These calculated values have been blurred a little, so none is exact.

What does approximate r2SCAN give for the segregation energy from bulk GaN of Bi in place of N at the interface of AlN on GaN(0001) (2.85×10¹⁴ per cm²)? about 0.0 eV.
With exchange and correlation described by approximate r2SCAN+rVV10, the work of separation W_sep for a monoclinic Pt6Si5(001)/tetragonal NbTe4(110) stack is about 1.0 J/m^2.
Note on a PbI2/SiH van der Waals heterostructure (remark: this method failed a lab check: barrier for holes): VBO (SiH relative to PbI2) with approximate r2SCAN+rVV10 with HSE06 band edges is 1.23 eV.
The approximate r2SCAN value of the charge-state transition level (1-/0) referenced to the VBM for a defect pair of a Cl substitutional on O and a Zn substitutional on Cu in cuprite Cu2O (remark: the host may rearrange around Cl_O–Zn_Cu(-1)) is about 0.1 eV.
For a system consisting of Ge on Si's site next to a vacancy of C in 4H-SiC (P63mc), the approximate HSE06 charge-state transition level (1+/2+) under the CBM is about 1.8 eV.
Entry for interstitial Ca (Ca_i) diffusion in ZnTe (+2 charge state): approximate r2SCAN 3D migration barrier = 1.20 eV.
For Se for Ge in plane 5 (site 3, with 1 Ge and 3 Si as neighbours) at a contact of amorphous Ti0.50(Si,Ge)0.50 on Si0.5Ge0.5, sample 4, approximate r2SCAN (VASP, relaxed, k points: 4) gives the change in n-type Schottky barrier height as about -0.5 eV.
If approximate r2SCAN is used for Zr on In's site next to a vacancy of In in bixbyite In2O3 (Ia-3), the resulting metastable charge-state transition level (1-/0) referenced to the VBM is 0.9 eV.
The predicted pairing energy (> 0 is attractive) for (B_Si-V_Si)^1+ formed from B_Si^1- + V_Si^1+ + h⁺ for a defect pair of a B substitutional on Si and a Si vacancy in zincblende SiGe (ordered alloy) (remark: B_Si–v_Si(+1) can rearrange into a lower defect; B_Si–v_Si can rearrange into a lower defect; B_Si(-1) can rearrange into a lower defect), using approximate HSE06, is about 0.56 eV.
As for the cubic LaMg(110)/orthorhombic SrIn2O4(001) contact (remark: this method failed a lab check: a barrier's change between two metals on one substrate), the Schottky barrier height for holes with approximate r2SCAN+rVV10 with HSE06 band edges comes out at about 3.27 eV.
Note on a cubic PbSe(111)/hexagonal BN(0001) stack: work of separation W_sep with approximate r2SCAN+rVV10 is about 0.1 J/m^2.
With exchange and correlation described by approximate r2SCAN, the segregation energy from bulk GaSb for selenium substituted for antimony at the interface of InAs grown on GaSb(001) (1.33×10¹⁴ atoms/cm²) is about -0.2 eV.
The approximate r2SCAN E(Si site, 3rd atomic layer of Si) − E(main interface site) for Ga in place of Ge or Si at the interface of Si0.5Ge0.5 on Si(111) (1.95×10¹⁴ per cm²) (remark: the alloy is an ordered stand-in) is 0.19 eV.
Estimated highest saddle-point energy for solute jumps for Y-vacancy-assisted migration of Y-site La in Y2O3 (No. 206, bixbyite, -3 charge state) (approximate r2SCAN): 1.97 eV.
Here the metastable charge-state transition level (0/1+) under the CBM for a defect pair of a Ga substitutional on Ti and a Mg substitutional on Ti in rutile TiO2 (No. 136) (remark: sensitive to the host's soft mode; Ga_Ti–Mg_Ti(0) may not be converged) is given by approximate HSE06 as about 3.3 eV.
In approximate r2SCAN+rVV10 with HSE06 band edges, the CBO (MgMoO4 relative to BeSiN2) associated with the monoclinic MgMoO4(010)/orthorhombic BeSiN2(010) heterojunction is -2.71 eV.
